Rough figures, taken from calculations and perturbed at random.

Our approximate PBE0 estimate of the pairing energy for Al_Zn• + V_O•• -> (Al_Zn–V_O)••• (positive = bound) for the (V_O–Al_Zn) defect complex in InGaZnO4 (P2/m, compositionally ordered alloy) is about -0.84 eV.
The short answer is that the approximate PBE0 pairing energy for Si_Al′ + Zr_Al′ -> (Si_Al–Zr_Al)′′ (positive = bound) for the (Zr_Al–Si_Al) defect complex in wurtzite AlN (P6_3mc) (remark: the host may rearrange around Si_Al–Zr_Al(-2)) is about 1.9 eV.
If you need the pairing energy for EF = Ev + Eg/2 (positive = bound) for the (H_i–Be_Si) defect complex in 4H-SiC, approximate HSE06 gives about 2.9 eV.
For Ga on Al's site next to interstitial Cu in alpha-Al2O3 (R-3c), the pairing energy for Ga_Al× + Cu_i••• -> (Ga_Al–Cu_i)••• (positive = bound) at the approximate PBE0 level of theory is about 0.3 eV.
The approximate HSE06 prediction for the pairing energy for B_N′′ + Mg_B′ -> (B_N–Mg_B)′′′ (positive = bound) of the (Mg_B–B_N) defect complex in h-BN (remark: B_N–Mg_B(-3) has rearranged away from the named sites; B_N–Mg_B(-3) may not be converged) is -0.1 eV.
As for the (V_Zr–F_O) defect complex in zircon-type ZrSiO4 (remark: the host may rearrange around F_O(-1); v_Zr(-4) may not be converged), the pairing energy for Fermi level at the host's own trapped electron's level (positive = bound) with approximate HSE06 comes out at 0.28 eV.
For a system consisting of the (Nb_Zr–Ga_Zr) defect complex in baddeleyite (ZrO2), the approximate HSE06 pairing energy for Ga_Zr× + Nb_Zr• -> (Ga_Zr–Nb_Zr)• (positive = bound) is 0.5 eV.
Using approximate HSE06, we find that the pairing energy for EF = Ev + Eg/2 (positive = bound) for the (S_O–N_O) defect complex in wurtzite ZnO (P6_3mc) (remark: N_O–S_O can rearrange into a lower defect) is -0.5 eV.
With exchange and correlation described by approximate HSE06, the pairing energy for Fermi level at the host's own trapped hole's level (positive = bound) for Ti on Hf's site next to interstitial Li in monoclinic HfO2 (P21/c) is about 0.4 eV.
The entry for the (Mg_Hf–La_Hf) defect complex in HfO2 (Pca2_1) (remark: the host may rearrange around La_Hf–Mg_Hf(+1); the host may rearrange around Mg_Hf(+1)) records the approximate HSE06 pairing energy for La_Hf× + Mg_Hf• -> (La_Hf–Mg_Hf)• (positive = bound) as about 1.16 eV.
With the approximate HSE06 functional, the pairing energy for n-type limit, EF = Ec (positive = bound) for the (V_Zr–Ta_Zr) defect complex in m-ZrO2 (remark: v_Zr can rearrange into a lower defect) works out to about 0.6 eV.
For the pairing energy for Ga_Si× + N_O• -> (Ga_Si–N_O)• (positive = bound) for the (N_O–Ga_Si) defect complex in alpha-quartz SiO2, the approximate PBE0 value is about 2.1 eV.
As for the (F_i–Ba_Hf) defect complex in monoclinic HfO2 (remark: Ba_Hf–F_i can rearrange into a lower defect; F_i can rearrange into a lower defect), the pairing energy for n-type limit, EF = Ec (positive = bound) with approximate HSE06 comes out at about 0.21 eV.
The value we adopt for the approximate HSE06 pairing energy for V_Al× + H_i• -> (V_Al–H_i)• (positive = bound) of the (H_i–V_Al) defect complex in rhombohedral LaAlO3 (R-3c) (remark: the host may rearrange around v_Al–H_i(+1)) is 1.96 eV.
Our approximate r²SCAN estimate of the pairing energy for La_Hf′ + Y_Zr′ -> (La_Hf–Y_Zr)′′ (positive = bound) for La on Hf's site next to Y on Zr's site in HfZrO4 (Pc, an ordered alloy) is 0.2 eV.
In approximate HSE06, the pairing energy for C_O× + Zn_Al′ -> (C_O–Zn_Al)′ (positive = bound) associated with the (Zn_Al–C_O) defect complex in α-Al2O3 is about 0.3 eV.
Approximate HSE06 pairing energy for C_N′ + C_N′ -> (C_N–C_N)′′ (positive = bound) for the (C_N–C_N) defect complex in beta-Si3N4: about -0.75 eV.
